Surrogate-model predictions

ZrO2, mobile interstitial Ta carrying total charge +3, tetragonal / estimated HSE06 / kinetic barrier to long-range diffusion: 2.25 eV
zinc-blende ZnS in F-43m, interstitial N atom with the Cl_S substitutional defect as its nearest neighbour / surrogate HSE06 / complex binding energy for total charge 0: 0.92 eV
wurtzite AlN, Ca_Al-Se_N complex / ML-estimated HSE06 / complex binding energy for total charge +4: 1.7 eV
bulk 2H-WS2, 1NN complex of the Fe-on-W substitution with the Cd_W substitutional defect / ML-estimated HSE06 / complex binding energy with E_F at the conduction band's bottom: -1.09 eV
3C-SiC, Cl_C bound to a nearest-neighbour C vacancy carrying total charge -1 / ML-predicted r2SCAN / migration barrier: 4.03 eV
c-BN, C on B's site next to Fe on B's site / estimated HSE06 / binding energy (positive if they attract) (C_B(+1) + Fe_B(0) → C_B–Fe_B(+1)): 0.3 eV
Mo in Im-3m, Ba_Mo–V_Mo pair, bcc / surrogate r2SCAN / activation energy for migration: 1.9 eV
zinc-blende GaAs in F-43m, complex of Br on the As site and substitutional F on the As sublattice / ML-estimated HSE06 / defect-pair binding energy for Br_As(+2) + F_As(0) → Br_As–F_As(+2): 0.72 eV